Estimates, from a fitted model

Columns: ML-estimated total thermal conductivity [W m⁻¹ K⁻¹]; ML-estimated energy of formation [eV/at.]; ML-estimated Young modulus [GPa]; ML-estimated hardness [GPa]
Zr0.2CoTi0.8Sb is 13.6, -0.68, 195, 7.7
NaSb₀.₉₉P₀.₀₁Te₂ [Fm-3m] is 0.65, -0.49, 32.3, 0.67
Bi0.91Sb0.09 is 7.3, 0.00, 37.5, 0.21
AgAlS₂O₈ is 1.94, -1.82, 86, 5.0
Mn₃Ge₂S₆ is 2.38, -0.76, 60, 2.7
NbCu3Se0.12S3.88 is 3.70, -0.71, 63, 3.3
RbInTe2 is 0.94, -0.81, 27.3, 0.9
Sr2ZrO4 is 2.82, -3.51, 172, 6.8
Cu₃NbS₃.₉₂Se₀.₀₈ is 3.80, -0.71, 62, 3.3
Ho1.97Co0.03O3 is 6.9, -3.89, 178, 9
ZnSnP₀.₇₇As₁.₂₃ is 2.98, -0.27, 89, 5.2
LiLu(WO₄)₂ is 3.05, -2.67, 112, 5.1
SiMg₈Sn₃ is 3.84, -0.26, 82, 3.7
KCd3ICl10 is 0.52, -1.20, 20.5, 0.76
Sm3Au5O12 [Ia-3d] is 3.67, -1.64, 151, 7.5
Rb₃V₅S₁₄ is 1.30, -1.02, 31.1, 1.9
Nb0.8Ti0.2FeAs is 4.92, -0.54, 238, 9
CsTl₀.₈₉Cl₂.₈₂H₀.₁₈ [I4/m] is 0.383, -1.47, 16.5, 0.72
EuNiAs is 8.6, -0.99, 99, 3.8
In₀.₅Al₀.₅As is 8.0, -0.44, 86, 4.7
Ta₁.₈Os₀.₂CoO₆ is 3.80, -2.56, 219, 9
CuI2 is 1.48, -0.23, 22.9, 0.79
GdScMn4Sn2O11 is 2.59, -2.51, 173, 7.9
ReAsBi [P2₁/c] is 3.34, 0.05, 148, 4.7
Zn₀.₈₁₄₈Co₀.₀₂₅₂Be₀.₀₄Mg₀.₁₂Te is 3.44, -0.60, 56, 1.7
SiNbSe is 13.9, -0.80, 127, 5.9
PrTeP is 1.62, -1.36, 89, 3.5
Rb₀.₁Cs₀.₉Br is 0.68, -2.10, 20.5, 0.18
HTi is 31.4, -0.39, 168, 6.7
CeCu4Sb12 is 1.80, -0.21, 88, 3.6
Cs₂MoBr₆ is 0.67, -1.39, 16.0, 1.0
HoInPd2 [Fm-3m] is 27.1, -0.86, 100, 3.0